monoclinic Ca<sub>4</sub>GeSb<sub>4</sub> (Cc)
functional: ML-r²SCAN
conduction-band effective mass: 0.56 m_e

rhombohedral Ga<sub>6</sub>O<sub>12</sub>Re (R-3)
functional: ML-r²SCAN
conduction-band effective mass: 6.2 m_e

orthorhombic BeMg<sub>4</sub>O<sub>25</sub>Si<sub>10</sub> (Ccc2)
functional: ML-r²SCAN
conduction-band effective mass: 0.56 m_e

C19H16P2 (P-1)
functional: ML-r2SCAN+rVV10
conduction-band effective mass: 4.6 m_e